Compound	Symmetry	Case	Method	Remark	Result
glassy Al0.62K0.21Sr0.17O1.2	-	-	ML-r²SCAN	a learned potential made the glass	static relative permittivity εr 8.5
Ag2 Hg1 S4 Si1	I-42m	Na_Hg center	ML-r2SCAN with HSE06 band edges	further charges may be stable	(-/0) charge transition level above the VBM 0.10 eV
Ag1 Bi5 Mg3 Zr6	P-1	-	ML-r2SCAN+rVV10	-	formation energy -0.33 eV per atom
Mg2Mo3O8	P63mc	N on O's site	ML-HSE	further charges may be stable	(-/0) charge transition level above the VBM 1.16 eV
W(110)/monolayer Bi2Se3 contact	-	-	ML-r2SCAN+rVV10 with HSE06 band edges	this method failed a lab check	Schottky barrier height for electrons -0.43 eV
Si4OC4H2	C2	-	ML-r2SCAN+D4	-	estimated bandgap 3.41 eV
CoPt(001) (P4/mmm) grown on Nb21S8(100) (I4/m)	-	-	ML-r2SCAN+rVV10	this method failed a lab check	work per unit area to separate the interface into two free surfaces 4.16 J/m2
Cmc21 ZrGeTe4(010) on Fd-3m Si(110), fit 4	-	-	ML-r2SCAN+rVV10 with HSE06 band edges	-	VBO (ZrGeTe4 relative to Si) 0.32 eV
ZnSe/In0.1875Al0.5Ga0.3125As0.4375P0.5625 on GaAs0.5P0.5(001)	-	-	ML-HSE06 + spin-orbit coupling	this method failed a lab check	VBO (ZnSe relative to In0.1875Al0.5Ga0.3125As0.4375P0.5625) -0.41 eV
InGaSe3	Cmc21	(110) surface, from the bulk band edges	ML-r²SCAN	-	ionization potential 6.09 eV
Rb5LiCa3Ge6As12	P-62m	-	ML-r²SCAN	-	formation energy -0.57 eV per atom
amorphous Ca0.8Al0.2O1.1 on 4H-SiC	-	-	ML-r2SCAN with hybrid band edges	a learned potential made the glass; this method failed a lab check	ΔEc (Ca0.8Al0.2O1.1 relative to 4H-SiC) -0.15 eV
TiS2/monolayer ZrSe2 contact	-	-	ML-r2SCAN+rVV10	-	unrelaxed work of adhesion 0.24 J/m2
dihafnium nitride(01-12) surface	R-3m	-	ML-r²SCAN	-	γ_surf 2.06 J/m2
a-SiO2/(Ac,Sr)Ox/a-HfO2 (Ac:Sr = 50:50 in the interlayer)	-	-	ML-r²SCAN	a learned potential made the glass; this method failed a lab check; the HfO2 is largely crystalline	shift in threshold voltage -0.920 V
Ba2 Bi1 Fe3 O8	P4/mmm	-	ML-HSE	-	estimated bandgap 2.55 eV
MgTe	F-43m	I on Te's site	ML-r2SCAN+rVV10 with HSE06 band edges	further charges may be stable	(0/+) charge transition level above the VBM 3.26 eV
IrTe2/monolayer ZrNCl contact	-	-	ML-r2SCAN+rVV10 with HSE06 band edges	this method failed a lab check	Schottky barrier height for electrons 0.45 eV
Cl8 Na2 Pb3	C2/m	-	ML-r2SCAN+rVV10	-	shear modulus μ 6.3 GPa
Li1 Y3 Zn2	P-3m1	-	ML-r²SCAN	-	Drude plasma energy ħΩ_p 2.81 eV
Al4 Cu3 O12 Sm1	Im-3	-	ML-r2SCAN+U, with HSE06's ε∞	-	static k value 14.1
Fe4 La1 N8 Pr4 Tm3	P4mm	-	ML-r²SCAN	-	shear modulus μ 79 GPa
Ac5 F1 O17 Se3 Si2	P-1	-	ML-r²SCAN	-	hole effective mass 7.5 m0
LaGa2 on an InP(100) substrate	-	-	ML-r²SCAN	-	γ_int -0.31 J/m2